Calculated results with some random noise added

monoclinic hafnium dioxide, Sn-vacancy pair (Sn_{Hf}–V_{O}) / approximate HSE06 / binding energy (positive if they attract) (between neutral defects): 1.67 eV